Machine-learning estimates, not calculations

1. 3C-SiC, Bi dopant on a Si site neighboring a vacant C site: ML-predicted hybrid DFT (HSE06) (remark: shallow levels aren't counted) trap level Et − Ev (+3/+2) 0.75 eV
2. C (space group Fd-3m), Al on C's site next to interstitial Fe: ML-predicted hybrid DFT (HSE06) (remark: shallow levels aren't counted) trap level Et − Ev (0/-1) 4.7 eV
3. zinc blende ZnSe, Ge_i migration, net charge +4: ML-DFT (r2SCAN) migration barrier 1.43 eV
4. BN (space group F-43m), Ru migration by the interstitial mechanism, zinc-blende, charge +3: ML-hybrid DFT (HSE06) migration barrier 2.94 eV
5. baddeleyite-type HfO2, Re dopant on a Hf site neighboring a W dopant on a Hf site: ML-estimated hybrid DFT (HSE06) (remark: shallow levels aren't counted) trap level Et − Ev (+2/+1) 3.27 eV
6. monoclinic ZrO2, Ge_i migration, doubly positive: estimated DFT (r2SCAN) migration barrier 2.87 eV
7. HfZrO4 (space group Pc), Al dopant on a Hf site neighboring a Fe dopant on a Hf site, an ordered alloy: ML-estimated hybrid DFT (HSE06) E_bind for Al_Hf⁻¹ + Fe_Hf⁻⁴ -> (Al_Hf-Fe_Hf)⁻⁵ (energy released on pairing) -0.15 eV
8. cubic Sc2O3 (space group Ia-3), Mg on Sc's site next to Y on Sc's site: surrogate hybrid DFT (HSE06) E_bind for Fermi energy at mid-gap (energy released on pairing) 0.1 eV
9. alpha-GaN, interstitial Li atom neighboring a native N interstitial: surrogate hybrid DFT (HSE06) E_bind for Li_i⁺¹ + N_i⁰ -> (Li_i-N_i)⁺¹ (energy released on pairing) 0.52 eV
10. alpha-Al2O3, interstitial Li atom neighboring an interstitial Ni atom: ML-predicted hybrid DFT (HSE06) (remark: shallow levels aren't counted) trap level Et − Ev (+3/+2) 2.47 eV
11. zinc-blende GaSb (space group F-43m), vacancy of Ga next to interstitial Li: ML-predicted hybrid DFT (HSE06) E_bind for Fermi energy at mid-gap (energy released on pairing) 1.1 eV
12. ZrSiO4 (space group I41/amd), Ba migration by the interstitial mechanism, zircon-type, charge +2: surrogate hybrid DFT (HSE06) migration barrier 0.46 eV
13. AlN (space group P63mc), Ag migration by the interstitial mechanism, wurtzite, charge 0: surrogate DFT (r2SCAN) migration barrier 0.63 eV
14. β-Ga2O3, antisite Ga on the O sublattice neighboring a Mn dopant on a Ga site: ML-predicted hybrid DFT (HSE06) (remark: shallow levels aren't counted) trap level Et − Ev (+4/+3) 1.75 eV
15. α-quartz SiO2 (space group P3_221), interstitial C atom neighboring an interstitial Li atom: estimated hybrid DFT (HSE06) E_bind for C_i⁺¹ + Li_i⁺¹ -> (C_i-Li_i)⁺² (energy released on pairing) -0.87 eV
16. WC-type TaN, diffusion of the Bi_Ta-Va_Ta complex: surrogate DFT (r2SCAN) migration barrier 4.06 eV
17. cubic In2O3, Na dopant on an In site neighboring an interstitial Na atom: ML-estimated hybrid DFT (HSE06) E_bind for neutral pair from neutral constituents (energy released on pairing) 2.66 eV
18. rock salt MgO, diffusion of the Fe_Mg-Va_Mg complex, singly negative: surrogate DFT (r2SCAN) migration barrier 2.18 eV
19. rutile TiO2, diffusion of the Cu_Ti-Va_Ti complex, net charge -6: ML-DFT (r2SCAN) migration barrier 1.61 eV
20. InGaZnO4 (space group P2/m), Zn on Ga's site next to interstitial K, an ordered alloy: ML-predicted hybrid DFT (HSE06) (remark: shallow levels aren't counted) trap level Et − Ev (+1/0) 0.2 eV
21. wurtzite ZnO (space group P63mc), F on O's site next to Si on Zn's site: surrogate hybrid DFT (HSE06) E_bind for F_O⁺¹ + Si_Zn⁺² -> (F_O-Si_Zn)⁺³ (energy released on pairing) -1.35 eV
22. 2H-MoS2 (space group P63/mmc), Sn on Mo's site next to a vacancy of S: surrogate hybrid DFT (HSE06) E_bind for Sn_Mo⁻¹ + Va_S⁰ -> (Sn_Mo-Va_S)⁻¹ (energy released on pairing) 0.86 eV
23. CuAu-type InGaAs2, Al dopant on an In site neighboring a Hf dopant on an In site, an ordered alloy: ML-predicted hybrid DFT (HSE06) E_bind for neutral pair from neutral constituents (energy released on pairing) -0.05 eV
24. 2H-WS2, P dopant on a W site neighboring a Sr dopant on a W site: surrogate hybrid DFT (HSE06) (remark: shallow levels aren't counted) trap level Et − Ev (0/-1) 0.23 eV